Properties predicted by machine learning for possibly hypothetical materials (not simulated directly)

Task: estimate the ML-r²SCAN result for hexagonal Y$_6$In$_2$Pt (space group P$\bar{6}$2m).
Answer: plasma frequency 2.51 eV

Task: estimate the ML-r²SCAN result for orthorhombic CaLa$_3$In$_2$ (space group Pmma).
Answer: plasma frequency 1.60 eV

Q: What does ML-r²SCAN+rVV10 give for orthorhombic BaSr$_2$Ag$_6$Sb$_9$Au$_3$ (space group Cmcm)?
A: The plasma frequency is 3.44 eV.

Q: What does an ML model of the bands' velocities (r²SCAN, with PBEsol's spin-orbit correction) give for Lu2GaSiRu2 (space group Pmmm)?
A: The plasma energy in r2SCAN is 3.74 eV.

Task: estimate the ML-r²SCAN result for ZnNiBC (space group P4/nmm).
Answer: plasma frequency 4.78 eV

Q: What does ML-r²SCAN give for LiCu2B12Pd2W9 (space group C2/m)?
A: The plasma frequency is 2.98 eV.

Q: What does ML-r²SCAN give for tetragonal HfNiRhZn (space group P4/mmm)?
A: The plasma frequency is 4.80 eV.

Q: What does ML-r²SCAN give for Sc2CuSn2 (space group C2/m)?
A: The plasma frequency is 2.65 eV.

Task: estimate the ML-r²SCAN result for monoclinic La$_3$NiAl (space group P2$_1$/m).
Answer: plasma frequency 2.25 eV

Q: What does ML-r²SCAN give for Sr2Rh4GaSi3 (space group P-4m2)?
A: The plasma frequency is 4.10 eV.

Task: estimate the ML-r²SCAN result for ThRu2B2 (space group C2/c).
Answer: plasma frequency 2.74 eV

Task: estimate the ML-r²SCAN result for orthorhombic Zr$_4$ZnS$_2$ (space group Cmcm).
Answer: plasma frequency 2.62 eV

Task: estimate the ML-r²SCAN result for orthorhombic V$_4$RuC$_2$ (space group Cmcm).
Answer: plasma frequency 3.10 eV

Task: estimate the ML-r²SCAN result for Ca2HfTaC4 (space group P2/m).
Answer: plasma frequency 3.91 eV

Q: What does ML-r²SCAN give for Sc4CoBa3 (space group P4/mmm)?
A: The plasma frequency is 2.10 eV.

Task: estimate the ML-r²SCAN result for monoclinic SrAg$_3$Ge$_2$ (space group C2/m).
Answer: plasma frequency 3.99 eV